Neural-network predictions for known or invented materials (not first-principles results):

When monoclinic BiK2LaS4Te (P2/m) is calculated with ML-DD-RSH-CAM with spin-orbit coupling, the estimated band-gap energy is 1.47 eV.
We ran ML-GW (G0W0@r2SCAN) on trigonal AcFeGe2O7 (P3121) and found that its estimated band-gap energy is 4.18 eV.
When NaGeTlF6 (P42nm) is calculated with ML-DFT-HSE06, the estimated band-gap energy is 6.14 eV.
When monoclinic CaCrGa2NaS8Ti (Cm) is calculated with ML-QSGW, the estimated band-gap energy is 2.29 eV.
When rhombohedral Cl6LaNa2Rb (R3) is calculated with ML-DFT-HSE06, the estimated band-gap energy is 6.66 eV.
When triclinic CuH16C23SeN5 (P-1) is calculated with ML-DFT-HSE06, the estimated band-gap energy is 2.02 eV.
We ran ML-DFT-HSE06 on cubic AsAuSr2 (Fm-3m) and found that its estimated band-gap energy is 0.75 eV.
We ran ML-DD-r2SCANH with spin-orbit coupling on orthorhombic BaLi2S4Ti (I222) and found that its estimated band-gap energy is 3.18 eV.
We ran ML-DD-r2SCANH with spin-orbit coupling on hexagonal GaInSSe (P63cm) and found that its estimated band-gap energy is 2.00 eV.
We ran ML-DFT-HSE06 on monoclinic As8Cs3Fe2 (C2/m) and found that its estimated band-gap energy is 0.00 eV.
We ran ML-DFT-HSE06 on tetragonal Ag8Cu16FeMn7 (P-4m2) and found that its estimated band-gap energy is 0.00 eV.
We ran ML-DFT-HSE06 on monoclinic C14H10Cl2N4 (C2/c) and found that its estimated band-gap energy is 3.75 eV.
When monoclinic HfSnTe4 (C2/m) is calculated with ML-DFT-HSE06, the estimated band-gap energy is 0.00 eV.
When orthorhombic As3Cd3Ga2InS3 (Fmm2) is calculated with ML-DFT-HSE06, the estimated band-gap energy is 1.08 eV.
We ran ML-DFT-HSE06 on monoclinic Bi2BrC2 (C2/c) and found that its estimated band-gap energy is 0.04 eV.
We ran ML-DFT-HSE06 on orthorhombic BaInLaO6Ti (Cmme) and found that its estimated band-gap energy is 4.71 eV.